{"formula": "In0.1875Ga0.8125As0.375Sb0.625/In0.6875Al0.3125As on In0.625Al0.375As(001)", "xc": "ML-HSE06 + spin-orbit coupling", "predicted first layer's gap [eV]": 0.478}
{"formula": "Si–HgMgS (Hg fraction 0.125) heterointerface, coherently strained to (110)-oriented Ge", "xc": "ML-HSE06 + spin-orbit coupling", "predicted first layer's gap [eV]": 0.92}
{"formula": "AlAsSb (Sb fraction 0.6875)–Hg0.625Cd0.375S0.25Se0.75 heterointerface, coherently strained to (110)-oriented CdTe", "xc": "ML-HSE06 + spin-orbit coupling", "predicted first layer's gap [eV]": 0.58}
{"formula": "In0.0625Ga0.9375P0.1875Sb0.8125/In0.625Al0.375As on InP(001)", "xc": "ML-HSE06 + spin-orbit coupling", "predicted first layer's gap [eV]": 0.72}
{"formula": "In0.1875Ga0.8125As0.25Sb0.75–HgCdSe (Hg fraction 0.0625) heterointerface, coherently strained to (110)-oriented ZnTe", "xc": "ML-HSE06 + spin-orbit coupling", "predicted first layer's gap [eV]": 0.327}
{"formula": "AlGaAs (Al fraction 0.5)–AlPSb (Sb fraction 0.25) heterointerface, coherently strained to (001)-oriented Si0.25Ge0.75", "xc": "ML-HSE06 + spin-orbit coupling", "predicted first layer's gap [eV]": 1.91}
{"formula": "InAsP (P fraction 0.5625)–GaSb heterointerface, coherently strained to (001)-oriented In0.375Al0.625As", "xc": "ML-HSE06 + spin-orbit coupling", "predicted first layer's gap [eV]": 0.89}
{"formula": "GaP0.3125Sb0.6875/In0.75Al0.25As0.9375Sb0.0625 on InP(001)", "xc": "ML-HSE06 + spin-orbit coupling", "predicted first layer's gap [eV]": 0.88}
{"formula": "AlSb–InGaP (In fraction 0.6875) heterointerface, coherently strained to (001)-oriented AlAs0.875Sb0.125", "xc": "ML-HSE06 + spin-orbit coupling", "predicted first layer's gap [eV]": 0.78}
{"formula": "AlGaP (Al fraction 0.3125)–ZnSTe (Te fraction 0.0625) heterointerface, coherently strained to (001)-oriented ZnS0.9375Te0.0625", "xc": "ML-HSE06 + spin-orbit coupling", "predicted first layer's gap [eV]": 2.21}
{"formula": "In0.75Al0.25P0.9375Sb0.0625/Cd0.625Mg0.375S0.6875Se0.3125 on GaSb(001)", "xc": "ML-HSE06 + spin-orbit coupling", "predicted first layer's gap [eV]": 1.08}
{"formula": "GaAsSb (Sb fraction 0.75)–InAlAs (In fraction 0.9375) heterointerface, coherently strained to (001)-oriented Zn0.125Cd0.875Se", "xc": "ML-HSE06 + spin-orbit coupling", "predicted first layer's gap [eV]": 0.494}
{"formula": "In0.125Al0.3125Ga0.5625As0.375P0.625/In0.6875Al0.3125As on In0.625Al0.375As(001)", "xc": "ML-HSE06 + spin-orbit coupling", "predicted first layer's gap [eV]": 1.14}
{"formula": "GaAsSb (Sb fraction 0.75)–InGaP (In fraction 0.25) heterointerface, coherently strained to (001)-oriented InP", "xc": "ML-HSE06 + spin-orbit coupling", "predicted first layer's gap [eV]": 0.63}
{"formula": "Al0.375Ga0.625As/GaAs0.75Sb0.25 on GaAs(001)", "xc": "ML-HSE06 + spin-orbit coupling", "predicted first layer's gap [eV]": 1.84}
{"formula": "CdTe–MgSeTe (Te fraction 0.75) heterointerface, coherently strained to (001)-oriented InP", "xc": "ML-HSE06 + spin-orbit coupling", "predicted first layer's gap [eV]": 0.94}
{"formula": "InGaP (In fraction 0.3125)–InAlP (In fraction 0.5625) heterointerface, coherently strained to (001)-oriented Si0.125Ge0.875", "xc": "ML-HSE06 + spin-orbit coupling", "predicted first layer's gap [eV]": 1.91}
{"formula": "AlP/In0.5Al0.0625Ga0.4375As0.3125P0.6875 on GaAs0.875Sb0.125(110)", "xc": "ML-HSE06 + spin-orbit coupling", "predicted first layer's gap [eV]": 1.94}
{"formula": "AlGaN (Al fraction 0.1875)–In0.3125Al0.4375Ga0.25N heterointerface, coherently strained to (0001)-oriented InN", "xc": "ML-HSE06 + spin-orbit coupling", "predicted first layer's gap [eV]": 1.38}
{"formula": "Ge–AlPSb (Sb fraction 0.25) heterointerface, coherently strained to (110)-oriented Ge0.9Sn0.1", "xc": "ML-HSE06 + spin-orbit coupling", "predicted first layer's gap [eV]": 0.501}
{"formula": "InAlAs (In fraction 0.875)–AlGaAs (Al fraction 0.8125) heterointerface, coherently strained to (001)-oriented GaAs0.625P0.375", "xc": "ML-HSE06 + spin-orbit coupling", "predicted first layer's gap [eV]": 0.61}
{"formula": "In0.1875Al0.6875Ga0.125As–GaAs heterointerface, coherently strained to (001)-oriented InP", "xc": "ML-HSE06 + spin-orbit coupling", "predicted first layer's gap [eV]": 1.69}
{"formula": "In0.1875Al0.0625Ga0.75As–GaAsP (P fraction 0.4375) heterointerface, coherently strained to (001)-oriented GaAs", "xc": "ML-HSE06 + spin-orbit coupling", "predicted first layer's gap [eV]": 1.12}
{"formula": "InGaP (In fraction 0.5)–GaAsSb (Sb fraction 0.0625) heterointerface, coherently strained to (001)-oriented GaAs", "xc": "ML-HSE06 + spin-orbit coupling", "predicted first layer's gap [eV]": 1.95}
{"formula": "In0.625Al0.375As0.8125Sb0.1875–InGaAs (In fraction 0.8125) heterointerface, coherently strained to (110)-oriented In0.875Ga0.125As", "xc": "ML-HSE06 + spin-orbit coupling", "predicted first layer's gap [eV]": 0.82}
{"formula": "SiGe (Ge fraction 0.78125)–SiGe (Ge fraction 0.34375) heterointerface, coherently strained to (001)-oriented Si0.75Ge0.25", "xc": "ML-HSE06 + spin-orbit coupling", "predicted first layer's gap [eV]": 0.71}
{"formula": "SiGe (Ge fraction 0.96875)–SiGe (Ge fraction 0.375) heterointerface, coherently strained to (110)-oriented Ge", "xc": "ML-HSE06 + spin-orbit coupling", "predicted first layer's gap [eV]": 0.73}
{"formula": "In0.1875Al0.25Ga0.5625As–GaAsP (P fraction 0.25) heterointerface, coherently strained to (001)-oriented ZnSe", "xc": "ML-HSE06 + spin-orbit coupling", "predicted first layer's gap [eV]": 1.43}
{"formula": "In0.0625Al0.3125Ga0.625N–AlGaN (Al fraction 0.125) heterointerface, coherently strained to (0001)-oriented ZnO", "xc": "ML-HSE06 + spin-orbit coupling", "predicted first layer's gap [eV]": 3.41}
{"formula": "InGaP (In fraction 0.5)–Al0.0625Ga0.9375As0.75P0.25 heterointerface, coherently strained to (001)-oriented InP", "xc": "ML-HSE06 + spin-orbit coupling", "predicted first layer's gap [eV]": 1.38}
{"formula": "InGaAs (In fraction 0.1875)–In0.4375Al0.5Ga0.0625As heterointerface, coherently strained to (001)-oriented In0.4375Al0.5625As0.4375P0.5625", "xc": "ML-HSE06 + spin-orbit coupling", "predicted first layer's gap [eV]": 0.95}
{"formula": "In0.375Ga0.625As0.5625P0.4375–Ge heterointerface, coherently strained to (001)-oriented GaAs", "xc": "ML-HSE06 + spin-orbit coupling", "predicted first layer's gap [eV]": 1.30}